ML estimates for known or invented materials (not first-principles results)

[ML-HSE06] SrCuO2(O2) [#2], (001)-oriented surface, from the bulk band edges: E_vac − E_VBM = 6.17 eV
[ML-HSE06] BaAl4Se7 [Pmn21], (110) surface, from the bulk band edges: E_vac − E_VBM = 6.53 eV
[ML-r2SCAN] SrCaSn [#62], (010)-oriented surface, from the bulk band edges: E_vac − E_VBM = 3.07 eV
[ML-r2SCAN+U] Ba2TiCo4As4SO20 [#166], (02-21)-oriented surface, from the bulk band edges: E_vac − E_VBM = 6.68 eV
[ML-r2SCAN] Gd2MoO6 [#121], (102)-oriented surface, from the bulk band edges: E_vac − E_VBM = 6.90 eV
[ML-HSE06] ZnMn4O5 [Immm], (105) surface, from the bulk band edges: E_vac − E_VBM = 4.61 eV
[ML-r2SCAN] Sr2RhH7 [#15], (10-2)-oriented surface, from the bulk band edges: E_vac − E_VBM = 5.22 eV
[ML-HSE06] Zn2Se3O8 [#166], (10-14)-oriented surface, from the bulk band edges: E_vac − E_VBM = 7.56 eV